Machine-learning estimates, not calculations

crystal; space group; case; method; remark; result
elemental silicon (Si); -; substitutional Bi impurity complexed with vanadium in an interstitial position; ML-predicted HSE06; shallow levels aren't counted; charge-state transition level (2+/1+) referenced to the VBM 0.57 eV
beta-Ga2O3; C2/m; Si_Ga substitutional defect as a nearest neighbour of the Ta_Ga substitutional defect; estimated HSE06; shallow levels aren't counted; +3/+2 charge-state transition energy above the VBM 3.09 eV
wurtzite ZnO; -; fluorine in place of one oxygen atom beside arsenic at a zinc site; ML-estimated HSE06; shallow levels aren't counted; position of the +4/+2 level above the VBM 0.66 eV
monoclinic ZrO2; P21/c; Cd on Zr's site next to interstitial Be; ML-predicted HSE06; shallow levels aren't counted; E(+2/0) − E_VBM 0.65 eV
monoclinic HfO2; -; extra Fe atom between lattice sites directly beside one Ba atom in place of a host Hf atom; ML-predicted HSE06; shallow levels aren't counted; ε(+1/0) above the valence band maximum 2.42 eV
zinc-blende GaSb; F-43m; Cu on Ga's site next to Mo on Ga's site; ML-HSE06; shallow levels aren't counted; 0/-1 charge-state transition energy above the VBM 0.15 eV
C; Fd-3m; Cd on C's site next to interstitial vanadium (V, which isn't a vacancy); surrogate HSE06; shallow levels aren't counted; transition level above valence band (0/-1) 3.31 eV
beta-Si3N4; -; I_N substitutional defect as a nearest neighbour of substitutional Zr on the Si site; estimated HSE06; shallow levels aren't counted; location of ε(+2/+1) above the valence band edge 2.91 eV
wurtzite AlN; -; Nb on Al's site next to Y on Al's site; ML-HSE06; shallow levels aren't counted; thermodynamic +2/+1 level above the valence band 2.96 eV
alpha-Al2O3; -; Zr_Al substitution paired with a manganese atom at an interstitial site; surrogate HSE06; shallow levels aren't counted; thermodynamic +2/+1 level above the valence band 4.61 eV
rutile SnO2; P42/mnm; complex of the C_Sn substitutional defect and one Ca atom in place of a host Sn atom at nearest-neighbour separation; surrogate HSE06; shallow levels aren't counted; location of ε(+2/+1) above the valence band edge 0.17 eV
bixbyite In2O3; -; interstitial Fe next to interstitial Li; ML-predicted HSE06; shallow levels aren't counted; +2/+1 thermodynamic level (from VBM) 2.15 eV